Machine-learning estimates, not calculations

| compound | space group | system | theory | result |
|---|---|---|---|---|
| 4H-CSi | - | (Al_C–Mg_Si) defect complex | ML-estimated DFT-HSE06 | binding energy (positive if they attract) (Al_C(+2) + Mg_Si(+1) → Al_C–Mg_Si(+3)) 2.21 eV |
| monoclinic HfO2 | P21/c | P on Hf's site next to interstitial N | surrogate DFT-HSE06 | binding energy (positive if they attract) (P_Hf(+1) + N_i(+3) + 2 h⁺ → P_Hf–N_i(+6)) 1.62 eV |